Surrogate-model predictions

Crystal & Space group & Case & Functional & Remark & Result \\
\hline
α-Al2O3 & - & W_Al-V_O complex & ML-predicted HSE06 & - & charge-conserving binding energy for W_Al(+2) + v_O(+2) → W_Al–v_O(+4) -1.42 eV \\
ZrSiO4 & I41/amd & Cd_Si-Sn_Zr pair & ML-predicted HSE06 & shallow levels aren't counted & transition level for -1/-2 relative to the VBM 1.8 eV \\
Hf0.5Zr0.5O2 in hafnia's polar orthorhombic form, with Hf and Zr in alternate (001) planes & - & Ca_Hf-Ga_Hf complex & ML-predicted HSE06 & - & charge-conserving binding energy for Ca_Hf(-2) + Ga_Hf(-1) → Ca_Hf–Ga_Hf(-3) -0.13 eV \\
wurtzite AlN & - & one Fe atom in place of a host Al atom directly beside the Li_Al substitutional defect & surrogate HSE06 & - & equilibrium binding energy at mid-gap 0.23 eV \\
rutile SnO2 & P42/mnm & complex of Ga at an O site and Ta on the Sn site & estimated HSE06 & shallow levels aren't counted & thermodynamic +6/+4 level above the valence band 0.9 eV \\
argutite (GeO2) & - & 1NN complex of an interstitial Fe atom with the V_Ge defect & surrogate HSE06 & - & stabilization energy of the pair in v_Ge(-2) + Fe_i(+2) → v_Ge–Fe_i(0) 5.34 eV \\
zinc-blende GaAs & - & I_As bound to a nearest-neighbour As vacancy in the -3 charge state & ML-HSE06 & - & rate-limiting migration barrier 3.24 eV \\
silicon & - & As_Si-Na_i pair & surrogate HSE06 & - & energy released by the reaction As_Si(+1) + Na_i(+1) → As_Si–Na_i(+2) -0.46 eV \\
monoclinic HfO2 & P21/c & Co_i-N_i pair & ML-estimated HSE06 & - & binding energy in the neutral charge state 2.46 eV \\
β-Ga2O3 & C2/m & Sc atom occupying a Ga site paired with a Ga vacancy & ML-estimated HSE06 & shallow levels aren't counted & transition level above valence band (-1/-2) 2 eV \\
germanium & - & one H atom in an interstitial position with Be occupying one Ge site as its nearest neighbour & ML-predicted HSE06 & - & fixed-charge binding energy for Be_Ge(-2) + H_i(+1) → Be_Ge–H_i(-1) 1.12 eV \\
wurtzite ZnO & - & Nb-on-Zn substitution in the first coordination shell of substitutional S on the O site & ML-estimated HSE06 & - & binding energy of the neutral pair 0.01 eV \\